Surrogate-model predictions

ML-estimated HSE06 run on wurtzite AlN [P63mc], Fe in place of one Al atom next to Mn replacing an Al atom (remark: shallow levels aren't counted) finished: +2/+1 ionization level above the VBM = 0.48 eV
ML-predicted HSE06 run on CuAu-I ordered InGaAs2 [P-4m2], empty Ga lattice site paired with a single O atom replacing As at nearest-neighbour distance, an ordered alloy finished: binding energy (positive if they attract) (Fermi level at the conduction band's bottom) = 1.72 eV
ML-predicted r2SCAN run on ZnO [P63mc], N_O-V_O pair carrying total charge +3, wurtzite finished: diffusion barrier = 1.47 eV
ML-estimated HSE06 run on diamond-cubic Ge, substitutional Br on the Ge site next to the Ge vacancy (remark: shallow levels aren't counted) finished: position of the 0/-1 level above the VBM = 0.23 eV
surrogate HSE06 run on rock-salt MgO, C on Mg's site next to S on O's site finished: binding energy (positive if they attract) (between neutral defects) = 1.76 eV
ML-HSE06 run on cubic BAs [F-43m], N on As's site next to W on B's site (remark: shallow levels aren't counted) finished: ε(0/-1) − E_V = 1.44 eV
surrogate HSE06 run on bixbyite In2O3, interstitial Co next to interstitial O (remark: shallow levels aren't counted) finished: transition level below conduction band (+3/+2) = 1.94 eV
ML-HSE06 run on bulk 2H-MoS2, O on S's site next to interstitial O finished: neutral complex dissociation energy = 0.44 eV
ML-r2SCAN run on fluorite CaF2, interstitially diffusing N in the 0 charge state finished: migration barrier = 0.56 eV
ML-predicted r2SCAN run on SiC [P63mc], 0 state of Fe_Si + V_Si complex, 4H finished: long-range migration barrier = 4.95 eV
ML-estimated r2SCAN run on HfO2 [P21/c], interstitial Pd atom carrying total charge +1, monoclinic finished: kinetic barrier to long-range diffusion = 2.75 eV
ML-estimated HSE06 run on hexagonal BN, Fe on B's site next to N on B's site (remark: shallow levels aren't counted) finished: ε(0/-1) referenced to the valence band edge = 3.39 eV
ML-estimated HSE06 run on cubic Y2O3 [Ia-3], one Cl atom in an interstitial position directly beside Mn occupying one Y site (remark: shallow levels aren't counted) finished: position of the -2/-3 level above the VBM = 5.58 eV
ML-HSE06 run on hexagonal GaN, complex of Sc on the Ga sublattice and the Ti_Ga substitutional defect at nearest-neighbour separation finished: reaction energy gain for Sc_Ga(0) + Ti_Ga(+1) → Sc_Ga–Ti_Ga(+1) = 0.13 eV
surrogate r2SCAN run on TaN, Mn_N–V_N complex, WC-type finished: migration barrier = 4.69 eV
estimated HSE06 run on beta-Si3N4 [P63/m], B on Si's site next to Zn on Si's site finished: binding energy for all-neutral constituents = 0.69 eV
ML-r2SCAN run on SnO2 [P42/mnm], interstitial In atom with charge +1, rutile finished: migration barrier = 0.71 eV
estimated HSE06 hybrid DFT run on monoclinic ZrO2, defect pair of the O vacancy and a vanadium interstitial finished: binding energy ((V_O-vanadium_i) (q = +2) from V_O (q = +1) + vanadium_i (q = +1), > 0 is attractive) = 0.69 eV
estimated HSE06 run on silicon, As_Si-Mg_Si pair finished: fixed-charge binding energy for As_Si(+1) + Mg_Si(0) → As_Si–Mg_Si(+1) = 0.93 eV
ML-predicted HSE06 run on beta-Ga2O3 [C2/m], Be on the Ga sublattice next to the C_Ga substitutional defect finished: binding energy (attraction positive) for Be_Ga(-1) + C_Ga(+1) → Be_Ga–C_Ga(0) = 0.62 eV
estimated HSE06 run on α-Al2O3, complex of substitutional barium on the aluminum sublattice and yttrium replacing an aluminum atom (remark: shallow levels aren't counted) finished: ε(+1/0) measured down from the conduction band edge = 6.93 eV
ML-predicted HSE06 run on α-quartz SiO2, I_O-Zr_Si complex finished: neutral binding energy = 0.96 eV
ML-estimated r2SCAN run on Cu2O [Pn-3m], S migration by the interstitial mechanism, cuprite, charge -2 finished: rate-limiting migration barrier = 0.76 eV
ML-estimated HSE06 run on zinc-blende ZnS, one W atom in place of a host Zn atom and one Mg atom in place of a host Zn atom on neighbouring sites (remark: shallow levels aren't counted) finished: transition level above valence band (-1/-2) = 3.31 eV